Surrogate-model predictions for known or invented materials (not simulated directly)

Within ML-r²SCAN+rVV10, Zr3S2 (2L) (remark: this method failed a lab check) is found to have an interfacial work of separation of 0.439 J/m².

Within ML-r²SCAN+rVV10, SnPO3F (2L) (remark: this method failed a lab check) is found to have an interfacial work of separation of 0.312 J/m².

Within ML-r²SCAN+rVV10, Mg3Si4O10(OH)2 (2L) (remark: this method failed a lab check) is found to have an interfacial work of separation of 0.247 J/m².

CsF(H2O)2 (2L) was studied in ML-r²SCAN+rVV10 (remark: this method failed a lab check), where its interfacial work of separation equals 0.534 J/m².

TaO2I (2L) was studied in ML-r²SCAN+rVV10 (remark: this method failed a lab check), where its interfacial work of separation equals 0.275 J/m².

IrNiS4 (2L) was studied in ML-r²SCAN+rVV10 (remark: this method failed a lab check), where its interfacial work of separation equals 0.647 J/m².

Within ML-r²SCAN+rVV10, Ta2AgF12 (2L) (remark: this method failed a lab check) is found to have an interfacial work of separation of 0.259 J/m².

Within ML-r²SCAN+rVV10, TaPd2Se3 (2L) (remark: this method failed a lab check) is found to have an interfacial work of separation of 0.368 J/m².

Within ML-r²SCAN+rVV10, bilayer CuC3NH4I (remark: this method failed a lab check) is found to have an interfacial work of separation of 0.224 J/m².

Within ML-r²SCAN+rVV10, ZnBr2 (2L) (remark: this method failed a lab check) is found to have an interfacial work of separation of 0.189 J/m².

Within ML-r²SCAN+rVV10, Sn2Pr2Se5 (2L) (remark: this method failed a lab check) is found to have an interfacial work of separation of 0.340 J/m².

two-layer ZrNI (bulk space group 59) was studied in ML-r²SCAN+rVV10 (remark: this method failed a lab check), where its interfacial work of separation equals 0.261 J/m².